compound & space group & system & functional & remark & result \\
\hline
amorphous B73Si18Al9 oxide & - & - & ML-r2SCAN with HSE06's shift & a learned potential made the glass; this method failed a lab check & estimated Tauc gap 7.77 eV \\
Fe$_4$Bi$_2$O$_9$ & P-3c1 & (10-14) slab & ML-r²SCAN & - & surface energy γ 0.74 J m⁻² \\
Ra5SrO6 & C2/m & O migration by the vacancy mechanism, charge: -2, path: the easiest & ML-r2SCAN on a learned potential's paths & - & migration energy barrier 0.81 eV \\
film of R-3m Bi$_4$Te$_3$(10-14) on P-42$_1$m BaTe$_3$(100) & - & - & ML-r2SCAN+rVV10 with HSE06 band edges & - & valence band discontinuity ΔE$_v$ (positive if higher in the film) 0.87 eV \\
amorphous Ge$_{18}$Ga$_6$Se$_{71}$Te$_5$ & - & - & ML-HSE06 & a learned potential made the glass & estimated gap without tail states 2.13 eV \\
LuHf2TaC4 & R-3m & - & ML-r²SCAN & - & E$_f$ -0.91 eV per atom \\
I4$_1$/a ZrGeO$_4$(001) covered by P-3m1 ZrTe$_2$(0001) & - & - & ML-r2SCAN+rVV10 with HSE06 band edges & this method failed a lab check & electron barrier height 2.08 eV \\
Fe$_2$SF$_3$ & Amm2 & - & ML-r2SCAN+U and HSE06 & - & static relative permittivity 10.9 \\
P4$_2$/mnm ZnF$_2$(100) covered by C2/m TaAs$_2$(20-1) & - & - & ML-r2SCAN+rVV10 with HSE06 band edges & this method failed a lab check & electron barrier height 1.48 eV \\
Ag$_{16}$Se$_9$S$_3$O$_{44}$ & P1 & - & ML-r²SCAN & - & bulk modulus B$_0$ 39.1 GPa \\
GaSb3O6 & Cmc21 & - & ML-HSE06 & without LO-TO splitting & maximum zone-center phonon frequency (no LO-TO splitting) 778 cm^-1 \\
Ba$_{12}$VP$_7$W & Cm & - & ML-r²SCAN & - & estimated band gap 0.00 eV \\
LuGaO3 & P63cm & - & ML-r²SCAN & - & high-frequency relative permittivity 3.91 \\
La$_{10}$Er$_5$Bi$_{12}$Te$_3$ & P2$_1$/c & - & ML-rev-vdW-DF2 & 4f levels left out & estimated band gap 0.00 eV \\
Ca$_5$P$_3$ & C2/m & substitutional Gd impurity at the Ca site (Gd$_\text{Ca}$) & ML-HSE06 & further charges may be stable; 4f levels left out & ε(+/0) − E$_v$ 0.72 eV \\
Ba$_5$Sr & P4$_2$/mnm & - & ML-r²SCAN & - & plasma frequency ω$_p$ 1.51 eV \\
amorphous 56.9Al$_2$O$_3$–32.5HfO$_2$–5.7La$_2$O$_3$–4.9SrO (mol%) & - & - & ML-r2SCAN+rVV10 & a learned potential made the glass & Young's modulus of elasticity 137 GPa \\
amorphous Al$_{54}$Ga$_{46}$ & - & - & ML-r²SCAN & a learned potential made the glass; the modulus is about 15% above a fully relaxed glass's & Young's modulus of elasticity 75 GPa \\
interface of Ge with ZnSeTe (18.75% Te) on Zn$_{0.6875}$Mg$_{0.3125}$S(001) & - & - & ML-HSE06 with spin–orbit coupling & this method failed a lab check & conduction band discontinuity ΔE$_c$ (positive if higher in the second layer) 0.14 eV \\
Sm$_3$Si$_2$O$_8$F & C2/c & F$_\text{i}$ diffusion, ion charge: -1, path: the easiest & ML-r2SCAN on a learned potential's paths & - & migration energy barrier 0.28 eV \\
Ba2Ag3GaSb4 & P-4m2 & - & ML-r2SCAN+rVV10 & - & E$_f$ -0.55 eV per atom \\
MgGa2 on Si(001), with segregated Er & - & - & ML-r²SCAN & - & γ$_{int}$ 0.45 J m⁻² \\
Sr2Y2O5 & C2/m & (001) surface, from the bulk band edges & ML-HSE06 & - & E$_{vac}$ − E$_{VBM}$ 4.72 eV \\
amorphous SiO$_2$–HfO$_2$ dielectric stack incorporating a layer of P–Sn–O with cation fractions of 75% P and 25% Sn & - & - & ML-r²SCAN & a learned potential made the glass; this method failed a lab check; the HfO2 is largely crystalline & V$_{th}$ shift -0.425 V \\